Estimated by a model fitted to DFT

{"formula": "tetragonal Hf2Si(211)/rhombohedral RbSmSe2(10-14) junction", "xc": "ML-r2SCAN+rVV10", "remark": "this method failed a lab check: work of separation", "work of separation W_sep [J m-2]": 1.3}
{"formula": "K(110) on VN(001) (rock salt structure)", "xc": "ML-r2SCAN+rVV10", "remark": "this method has passed no lab check, and failed one on pairs that react", "work of separation W_sep [J m-2]": 0.7}
{"formula": "P4/mbm RbAlF4(001) on F-43m BeS(100)", "xc": "ML-r2SCAN+rVV10", "work of separation W_sep [J m-2]": 0.2}
{"formula": "R-3m Ba2PCl(10-14) on Fm-3m PbTe(100)", "xc": "ML-r2SCAN+rVV10", "work of separation W_sep [J m-2]": 0.9}
{"formula": "cubic Cu3Au(110)/orthorhombic Pd2B(101) junction", "xc": "ML-r2SCAN+rVV10", "work of separation W_sep [J m-2]": 2.8}
{"formula": "RhSi(110)–K(110) interface", "xc": "ML-r2SCAN+rVV10", "remark": "this method has passed no lab check, and failed one on pairs that react", "work of separation W_sep [J m-2]": 1.3}
{"formula": "4H-CdBr2(0001) [4H polytype]/orthorhombic InS(010) junction", "xc": "ML-r2SCAN+rVV10", "work of separation W_sep [J m-2]": 0.2}
{"formula": "β′-TaRu(101)/hexagonal SrPd5(10-10) junction", "xc": "ML-r2SCAN+rVV10", "work of separation W_sep [J m-2]": 4.4}